A fitted model's guesses for known or invented materials (not first-principles results):

At the ML-r2SCAN meta-GGA level, Mg3SnS6 in R-3 (at 300 K) shows an ω at 90% κ_ph accumulation of 130 cm-1.